Estimated by a model fitted to DFT

## I4/mcm Zr2Ni(110) on Fd-3m HfW2(111)
estimated r2SCAN+rVV10 results
work of separation: 5.66 J/m^2

## Cmcm NiB(111) on P6/mmm NdGa2(0001)
estimated r2SCAN+rVV10 results
work of separation: 3.23 J/m^2

## R-3m KLaS2(10-14) on Fm-3m GeTe(110)
estimated r2SCAN+rVV10 results
work of separation: 0.45 J/m^2

## Fe(110) on top of YF3(001)
estimated r2SCAN+rVV10 results
remark: this method failed a lab check: a work of adhesion's change between two substrates
work of separation: 0.92 J/m^2